# Neural-network predictions for known or invented materials (not simulated directly)

[ML-r2SCAN+rVV10] a-Ge37Sb24Te39 (remark: a learned potential made the glass): average coordination number Z = 3
[ML-r2SCAN+rVV10] a-Se0.9W0.1 (remark: a learned potential made the glass): average coordination number Z = 3
[ML-r2SCAN meta-GGA] amorphous Fe81Hf19 (remark: a learned potential made the glass): average coordination number Z = 13
[ML-r2SCAN+rVV10] amorphous Sb51Ge16Se33 (remark: a learned potential made the glass): average coordination number Z = 3
[ML-r2SCAN+rVV10] a-Ge21Pd28S32Te19 (remark: a learned potential made the glass): average coordination number Z = 4
[ML-r2SCAN+rVV10] amorphous C67Ir22Co11 at 2.388 g/cm³ (remark: a learned potential made the glass; the potential biases the coordination): average coordination number Z = 5
[ML-r2SCAN+rVV10] a-H11Lu89 (ρ = 2.249 g/cm³) (remark: a learned potential made the glass; the potential biases the coordination): average coordination number Z = 8
[ML-r2SCAN+rVV10] a-As42Hf58 (remark: a learned potential made the glass): average coordination number Z = 10